Values estimated by a neural network for materials that may not exist (not first-principles results).

1. As<sub>7</sub>AuF<sub>24</sub> (Pca2<sub>1</sub>, orthorhombic), (210) slab: ML-r2SCAN+U filled surface states above valence top 0.243 eV
2. chromium nitride (Cr<sub>5</sub>N<sub>6</sub>) (P6<sub>3</sub>/mcm, hexagonal): ML-r2SCAN mean interband ε2 from 800 to 2500 nm 19.1
3. C16H8N6 (P21/c): ML-r2SCAN total infrared intensity 2793 km/mol
4. LaFe5B4Ir3 (R3m): ML-r2SCAN size of the spin polarisation at Fermi level 14.1 %